Machine-learning estimates, not calculations

* Pmn21 Ag3AsS4(010) on R-3m RbLuS2(0001): surrogate r²SCAN+rVV10 work of separation 0.37 J/m²
* Re (0001) on top of Nb-ended aluminium diboride-type NbB2 (0001): surrogate r²SCAN+rVV10 (remark: this method has passed no lab check, and failed one on pairs that react) work of separation 5.62 J/m²
* Co3O4 (111) on a K3P (10-10) substrate: surrogate r²SCAN+rVV10 work of separation 1.83 J/m²
* Cu3Al (100) on an In2Ge2O7 (010) substrate: surrogate r²SCAN+rVV10 (remark: this method failed a lab check: work of separation) work of separation 2.08 J/m²
* Immm Nb3B4(001) on Pnma Sr2Ge(001): surrogate r²SCAN+rVV10 (remark: this method failed a lab check: work of separation) work of separation 1.87 J/m²
* NiAl (110) on top of MgB-ended aluminium diboride-type MgB2 (10−14): surrogate r²SCAN+rVV10 (remark: this method has passed no lab check, and failed one on pairs that react) work of separation 2.3 J/m²
* hexagonal MoTe2 (0001) on an InSiTe3 (0001) substrate: surrogate r²SCAN+rVV10 work of separation 0.31 J/m²
* Pnma ZrGe(001) on C2/c Ta2O5(110): surrogate r²SCAN+rVV10 (remark: this method failed a lab check: work of separation) work of separation 1.2 J/m²
* TiTe2 (0001) on a CdSiAs2 (110) substrate: surrogate r²SCAN+rVV10 (remark: this method failed a lab check: work of separation) work of separation 0.24 J/m²
* Tb (10-11) on a Nb5B6 (010) substrate: surrogate r²SCAN+rVV10 work of separation 3.55 J/m²
* BaI2 (001) on a cubic ZrO2 (110) substrate: surrogate r²SCAN+rVV10 work of separation 0.61 J/m²
* ZrRh3 (100) on a CaAg (010) substrate: surrogate r²SCAN+rVV10 work of separation 2.69 J/m²
* PrB6 (111) on a TiRu (100) substrate: surrogate r²SCAN+rVV10 work of separation 3.61 J/m²
* Pm (0001) on a ZrTe3 (001) substrate: surrogate r²SCAN+rVV10 work of separation 2.12 J/m²
* I-42d AgInTe2(001) on Fm-3m LiF(100): surrogate r²SCAN+rVV10 work of separation 0.15 J/m²
* Ru(0001) on Ga2O3(010) (β-gallia structure): surrogate r²SCAN+rVV10 (remark: this method failed a lab check: a work of adhesion's change between two substrates) work of separation 2.34 J/m²
* Pb (001) on top of paratellurite-type TeO2 (101): surrogate r²SCAN+rVV10 (remark: this method failed a lab check: a work of adhesion's change between two substrates) work of separation 0.37 J/m²
* R-3c Ba3W2O9(01-12) on F-43m ZnTe(110): surrogate r²SCAN+rVV10 work of separation 0.49 J/m²
* Cmcm Hf3AlN(001) on P21/m ZrTe3(001): surrogate r²SCAN+rVV10 work of separation 1.78 J/m²
* MgTiO3 (01-12) on a NaMgF3 (010) substrate: surrogate r²SCAN+rVV10 work of separation 1.6 J/m²
* P-6m2 NbN(10-12) on P-1 In4Sn3O12(001): surrogate r²SCAN+rVV10 (remark: this method failed a lab check: work of separation) work of separation 3.48 J/m²
* Fe (110) on top of Sr-ended orthorhombic perovskite-type SrHfO3 (010): surrogate r²SCAN+rVV10 (remark: this method failed a lab check: a work of adhesion's change between two substrates) work of separation 1.45 J/m²
* P-6m2 LiPd(10-11) on P63/mmc Be(0001): surrogate r²SCAN+rVV10 work of separation 2.86 J/m²
* P4/mmm NbIr(100) on C2/c YNbO4(010): surrogate r²SCAN+rVV10 (remark: this method failed a lab check: work of separation) work of separation 1.66 J/m²